Crystal, Space group, Case, Method, Phonon frequency below which 50% of the heat is carried [1/cm]
Bi2MgPdO6, P21/c, at 300 K, ML-r2SCAN, 42
GaPSe4, I-4, at 300 K, ML-r²SCAN+rVV10, 39
Ga2YO5, "C2/c, #15", at 300 K, ML-r²SCAN+U, 59
Zn3GaBSe6, "C2, #5", at 300 K, ML-r2SCAN, 37
SbPO3, "Pnma, #62", at 300 K, ML-r²SCAN+rVV10, 50
NaLaSe2, "R-3m, #166", at 300 K, ML-r²SCAN+rVV10, 59
NiC(BO3)2, "R-3, #148", at 300 K, ML-r²SCAN+U, 112
Sr6Y4MgSiP10, C2/c, at 300 K, ML-r²SCAN+rVV10, 47
BaNb2V2O11, R-3m, at 300 K, ML-r2SCAN, 101
CaZr4(SbO4)6, R-3, at 300 K, ML-r2SCAN, 61
NpBi5Os2O13, "I-4m2, #119", at 300 K, ML-r2SCAN, 38
Ba2YNbSe6, I4/m, at 300 K, ML-r2SCAN, 63
CaIn2S4, "Cccm, #66", at 300 K, ML-r2SCAN, 43
BaBOF3, "P2_1/c, #14", at 300 K, ML-r2SCAN, 77
Sr3In5CuS11, P21/c, at 300 K, ML-r2SCAN, 30
Mg9Ga18BiTe3As25, "P3m1, #156", at 300 K, ML-r²SCAN+rVV10, 49
AgMgInTe3, P1, at 300 K, ML-r²SCAN+rVV10, 19
layered perovskite LiLaTiO4, -, at 300 K, ML-r2SCAN, 77
Pr2GeO5, C2/c, at 300 K, ML-r2SCAN, 44
CaY2HfSe6, C2, at 300 K, ML-r²SCAN+rVV10, 37
GeSi2S6, "C2/c, #15", at 300 K, ML-r2SCAN, 44
Al2TeS4, "I4/m, #87", at 300 K, ML-r2SCAN, 46
LuPO4, "I4_1/amd, #141", at 300 K, ML-r2SCAN, 70
BeAlB3O7, "Cmme, #67", at 300 K, ML-r2SCAN, 146